Machine-learning estimates, not calculations

* orthorhombic IrGe(011)/hexagonal niobium nitride (101̄0) interface: ML-r2SCAN+rVV10 work of interfacial separation 1.4 J/m²
* CrB-type nickel monoboride (010)/tetragonal VNi₃(112) interface: ML-r2SCAN+rVV10 work of interfacial separation 4 J/m²
* hexagonal chromium aluminum carbide (0001)/tetragonal Sr₄As₂O(001) interface: ML-r2SCAN+rVV10 (remark: this method failed a lab check: work of separation) work of interfacial separation 1.5 J/m²
* P-3m1 Ta2C(10-10) on P4/mmm NbIr(101): ML-r2SCAN+rVV10 work of interfacial separation 5.4 J/m²
* orthorhombic Y₄C₅(110)/cubic hafnium carbide (100) interface: ML-r2SCAN+rVV10 work of interfacial separation 1.7 J/m²
* α-Al(110)/cubic Pd₃Sn(111) interface: ML-r2SCAN+rVV10 work of interfacial separation 2.8 J/m²
* Fm-3m Pd(111) on I4/mcm V5Si3(100): ML-r2SCAN+rVV10 work of interfacial separation 4.9 J/m²
* Pm-3m LuMg(111) on P63/mmc MoS2(0001): ML-r2SCAN+rVV10 (remark: this method failed a lab check: work of separation) work of interfacial separation 1.6 J/m²
* cubic Co₂MnSi(111)/orthorhombic nickel germanide (011) interface: ML-r2SCAN+rVV10 work of interfacial separation 3.6 J/m²
* bcc molybdenum(111)/trigonal silicon ditelluride (0001) interface: ML-r2SCAN+rVV10 work of interfacial separation 2.7 J/m²
* η′-Cu₆Sn₅(001)/cubic gallium arsenide (100) interface: ML-r2SCAN+rVV10 (remark: this method failed a lab check: work of separation) work of interfacial separation 1.6 J/m²
* CaFe2O4-type strontium yttrium oxide (100)/orthorhombic strontium zinc oxide (100) interface: ML-r2SCAN+rVV10 work of interfacial separation 2.4 J/m²